Crystal; Symmetry; Method; Result
AgCu5MgSr3; R-3m, #166; ML-DFT-r2SCAN; states at Fermi level 0.509 per eV per atom
Se3SnSb; P21/m; ML-DFT-r2SCAN; highest plasma frequency 2.76 eV
PtRh6Ni5; R3, #146; ML-DFT-r2SCAN; reflectance (633 nm) 74.7 %
Sc4PdAg3; P4/mmm; ML-DFT-r2SCAN; permittivity at 633 nm (ε1) -3.2
Al4CuPdY2; Amm2, #38; ML-DFT-r2SCAN; elastic constant (C13) 45 GPa
GdIrPtSn2; P4/nmm; ML-DFT-r2SCAN; states at Fermi level with spin-orbit coupling 0.397 per eV per atom
Mg3Cu2SiP15S2; P21/c; ML-DFT-HSE06; refractive index 2.83
Al3AuSc2; P3m1, #156; ML-DFT-r2SCAN; volume 18.4 Å³ per atom